Estimates from a network trained on simulations for materials that may not exist (not simulated directly).

ML-r2SCAN run on triclinic Ba6Ag8Pt7Rh7 intermetallic [P-1] finished: resistivity × MFP, worst axis = 60 ×10⁻¹⁶ Ω m²
ML-r2SCAN run on tetragonal Pd6PtCu2 intermetallic [P42/mnm] finished: DOS at the Fermi level = 1.1 per eV per atom